Rough figures, taken from calculations and perturbed at random

rutile SnO2 (space group P42/mnm), In on Sn's site next to a vacancy of O by approximate HSE06 hybrid DFT (remark: at or just beyond a band edge in HSE06) -> (+/−) transition level below the conduction band 0.66 eV
hafnon (hafnium(IV) silicate), P<sub>Si</sub>-N<sub>O</sub> by approximate HSE06 hybrid DFT (remark: N_O–P_Si(-4) has rearranged away from the named sites; some electrons of N_O–P_Si(-4) may be the host's own; some electrons of P_Si(-3) may be the host's own) -> E<sub>b</sub> (> 0 is attractive) for N<sub>O</sub>′ + P<sub>Si</sub>′′′ -> (N<sub>O</sub>-P<sub>Si</sub>)′′′′ -0.57 eV
wurtzite GaN (space group P63mc), C on N's site next to Fe on Ga's site by approximate HSE06 hybrid DFT -> E<sub>b</sub> (> 0 is attractive) for neutral defects 1 eV
diamond cubic elemental silicon (space group #227), Ga<sub>Si</sub>-Au<sub>Si</sub> by approximate HSE06 hybrid DFT -> (−/2−) double acceptor level above the valence band 0.86 eV